ML estimates (not calculations)

When Y3MgO (Pm-3m) is calculated with ML-r²SCAN, the bulk resistivity at room temperature is 29.9 uOhm cm.

We ran ML-r²SCAN on Hf3B3N (Cmcm) and found that its bulk resistivity at room temperature is 33.3 uOhm cm.

We ran ML-r²SCAN on fluorite-type PtIn2 and found that its bulk resistivity at room temperature is 6.0 uOhm cm.

When La2HfN3 (P-3m1) is calculated with ML-PBEsol+SOC, the bulk resistivity at room temperature is 32.9 uOhm cm.

When CaZn2 (C2/c) is calculated with ML-r²SCAN, the bulk resistivity at room temperature is 20.8 uOhm cm.

When CuCdIn (Fmmm) is calculated with ML-r²SCAN, the bulk resistivity at room temperature is 9.4 uOhm cm.

We ran ML-r²SCAN on YZr2N3 (P-3m1) and found that its bulk resistivity at room temperature is 17.7 uOhm cm.

When YbNi2Si2 (I4/mmm) is calculated with ML-GGA-PBEsol, the bulk resistivity at room temperature is 15.0 uOhm cm.

We ran ML-PBEsol+SOC on TaCrMo2 (Fm-3m) and found that its bulk resistivity at room temperature is 8.0 uOhm cm.

When HfCo4Ir (F-43m) is calculated with ML-PBEsol+SOC, the bulk resistivity at room temperature is 38.8 uOhm cm.

When ZnBa2Al (Fm-3m) is calculated with ML-r²SCAN, the bulk resistivity at room temperature is 61 uOhm cm.

When YNiC2 (C2/m) is calculated with ML-r²SCAN, the bulk resistivity at room temperature is 58 uOhm cm.

We ran ML-r²SCAN on Mo2WC (P4/mmm) and found that its bulk resistivity at room temperature is 16.7 uOhm cm.

We ran ML-r²SCAN on Sc6GaFe3CoSi4 (I-4m2) and found that its bulk resistivity at room temperature is 81 uOhm cm.

When SrTaCN (P4/nmm) is calculated with ML-r²SCAN, the bulk resistivity at room temperature is 48 uOhm cm.

When Pt2Ru4C5 (R-3m) is calculated with ML-r²SCAN, the bulk resistivity at room temperature is 15.2 uOhm cm.